In0.875Ga0.125As0.8125P0.1875/Al0.1875Ga0.8125As0.125Sb0.875 on InP(110) by ML-HSE06+SOC (remark: this method failed a lab check) => band offset CBM(Al0.1875Ga0.8125As0.125Sb0.875) − CBM(In0.875Ga0.125As0.8125P0.1875) 0.77 eV
InGaAs (31.25% In)–InAlAs (12.5% In) heterointerface, strained to In0.3125Ga0.6875As (001) by ML-HSE06+SOC (remark: this method failed a lab check) => band offset CBM(In0.125Al0.875As) − CBM(In0.3125Ga0.6875As) 0.62 eV